Estimates, from a fitted model

Columns: ML-estimated low-frequency dielectric constant; ML-estimated melting temperature [K]; ML-estimated formation enthalpy [eV/atom]; ML-estimated Debye temperature [K]
NaTiPdF7 is 6.5 894 -2.84 318
CoGeSnO5 is 10.1 1715 -1.79 460
Yb2GeO5 is 11.8 2230 -3.16 387
Ba2TiPbO6 is 43.8 1955 -2.71 423
Cd0.9Zn0.1As2 is 16.9 902 -0.10 219
Ho2S2(GeN2) [P-3m1, #164] is 13.2 1849 -1.60 318
Rb9AlSb3P is 11.0 935 -0.54 136
CsAlTe2O6 is 9.5 1131 -1.91 267
Sr2LaSbS6 [R-3, #148] is 21.5 1350 -1.69 263
Ca6Ge3H2O13 is 9.7 1684 -2.69 448
ErMgO3 is 15.6 2115 -3.38 504
CaCu3Hf4O12 is 38.5 2122 -2.89 491
B3.8CN0.2 is 8.2 2392 -0.19 1341
K2PbV4O12 is 12.9 1065 -2.29 293
Li2SrNb2S7 is 27.6 1203 -1.40 305
CuCl0.96I0.04 is 6.8 719 -0.69 181
BeO4Sm2 is 19.2 2111 -3.59 424
LaSmO3 is 28.1 2512 -3.78 388
SiNa6TeO8 is 8.4 1327 -2.12 462
MgHf0.1Zr0.9Nb2O8 is 23.9 1908 -3.19 509
NaTaGeS5 is 22.3 1070 -0.90 235
TaTiFe0.6Al0.4O6 is 28.6 1777 -2.95 521
La6TeO12 is 17.8 2368 -3.36 392
ZnN [P63mc] is 14.2 1298 0.10 444